Properties predicted by machine learning for possibly hypothetical materials (not calculations):

a-Si₀.₈Al₀.₂O₁.₉ was studied in ML-r²SCAN+rVV10 (remark: a learned potential made the glass), where its density equals 2.30 g/cm³.
Within ML-r²SCAN+rVV10, amorphous Si60Al26La14 oxide (remark: a learned potential made the glass) is found to have a density of 3.09 g/cm³.
Within ML-r²SCAN+rVV10, a-Al₀.₆₅Nb₀.₂₇La₀.₀₈O₁.₇₇ (remark: a learned potential made the glass) is found to have a density of 4.08 g/cm³.
a-Si₀.₆₄Al₀.₂₉La₀.₀₇O₁.₈₂ was studied in ML-r²SCAN+rVV10 (remark: a learned potential made the glass), where its density equals 2.74 g/cm³.
a-Ge₀.₅₁Sn₀.₂₆Al₀.₂₃O₁.₈₈₅ was studied in ML-r²SCAN+rVV10 (remark: a learned potential made the glass), where its density equals 4.66 g/cm³.
Ta₀.₇₆Ni₀.₁₃Si₀.₁₁ amorphous alloy was studied in ML-r2SCAN (remark: a learned potential made the glass), where its density equals 14.75 g/cm³.
a-Ge₀.₂₁As₀.₃Te₀.₄₉ was studied in ML-r²SCAN+rVV10 (remark: a learned potential made the glass), where its density equals 5.24 g/cm³.
amorphous Sb63Sn25K12 oxide was studied in ML-r²SCAN+rVV10 (remark: a learned potential made the glass), where its density equals 5.57 g/cm³.
a-SiWOxNy (Si:W = 59:41, O:N = 35:65) was studied in ML-r²SCAN+rVV10 (remark: a learned potential made the glass), where its density equals 5.74 g/cm³.
Within ML-r²SCAN+rVV10, a-SiPOxNy (Si:P = 64:36, O:N = 38:62) (remark: a learned potential made the glass) is found to have a density of 2.91 g/cm³.
a-Te₀.₅Ti₀.₅O₂ was studied in ML-r²SCAN+rVV10 (remark: a learned potential made the glass), where its density equals 4.79 g/cm³.
amorphous Hf67Al17Ti8Si8 oxide was studied in ML-r²SCAN+rVV10 (remark: a learned potential made the glass), where its density equals 7.63 g/cm³.
Within ML-r²SCAN+rVV10, amorphous Hf52Mo33Nb15 oxide (remark: a learned potential made the glass) is found to have a density of 6.77 g/cm³.
amorphous As31Si69 was studied in ML-r²SCAN+rVV10 (remark: a learned potential made the glass), where its density equals 3.68 g/cm³.
amorphous Sn67Nb20Ba5Pd8 was studied in ML-r2SCAN (remark: a learned potential made the glass), where its density equals 7.19 g/cm³.
Within ML-r²SCAN+rVV10, a-Ba₀.₇₇Si₀.₂₃O₁.₂₃ (remark: a learned potential made the glass) is found to have a density of 5.13 g/cm³.
a-Ta₀.₅₉Hf₀.₃₂N₀.₀₉ was studied in ML-r2SCAN (remark: a learned potential made the glass), where its density equals 14.91 g/cm³.
Within ML-r²SCAN+rVV10, amorphous Si72Zr28 oxynitride with 17% N (remark: a learned potential made the glass) is found to have a density of 3.22 g/cm³.
Within ML-r2SCAN, Co₀.₆₁Ta₀.₃₃Ba₀.₀₆ amorphous alloy (remark: a learned potential made the glass) is found to have a density of 11.61 g/cm³.
Within ML-r²SCAN+rVV10, amorphous Si71Ge16Ti13 oxide (remark: a learned potential made the glass) is found to have a density of 2.55 g/cm³.
Within ML-r²SCAN+rVV10, a-P₀.₀₇Te₀.₈₁Se₀.₁₂ (remark: a learned potential made the glass) is found to have a density of 5.45 g/cm³.
Within ML-r²SCAN+rVV10, amorphous Zn39Ag37Sn24 oxide (remark: a learned potential made the glass) is found to have a density of 6.71 g/cm³.
amorphous Fe47B37Co7Ba9 was studied in ML-r2SCAN (remark: a learned potential made the glass), where its density equals 6.24 g/cm³.
Within ML-r²SCAN+rVV10, amorphous Si57Hf28Ti12Ga3 oxide (remark: a learned potential made the glass) is found to have a density of 4.25 g/cm³.
a-Ga₀.₅₂Ta₀.₄₈O₁.₉₈ was studied in ML-r²SCAN+rVV10 (remark: a learned potential made the glass), where its density equals 6.47 g/cm³.
Within ML-r²SCAN+rVV10, a-Nb₀.₁₂Ge₀.₅Se₀.₃₈ (remark: a learned potential made the glass) is found to have a density of 5.04 g/cm³.
Within ML-r²SCAN+rVV10, a-Al₀.₇Mg₀.₁₉P₀.₁₁O₁.₅₁₅ (remark: a learned potential made the glass) is found to have a density of 3.00 g/cm³.
a-LaYOxNy (La:Y = 60:40, O:N = 64:36) was studied in ML-r²SCAN+rVV10 (remark: a learned potential made the glass), where its density equals 5.68 g/cm³.
Within ML-r2SCAN, a-Ni₀.₆₇N₀.₃₃ (remark: a learned potential made the glass) is found to have a density of 6.97 g/cm³.
a-Ge₀.₁₇P₀.₀₄Se₀.₇₉ was studied in ML-r²SCAN+rVV10 (remark: a learned potential made the glass), where its density equals 4.11 g/cm³.
Fe₀.₅₉Ni₀.₃₉Ti₀.₀₂ amorphous alloy was studied in ML-r2SCAN (remark: a learned potential made the glass), where its density equals 8.08 g/cm³.
Within ML-r²SCAN+rVV10, a-Sn₀.₆₁Ba₀.₂₇Ga₀.₁₂O₁.₆₇ (remark: a learned potential made the glass) is found to have a density of 5.95 g/cm³.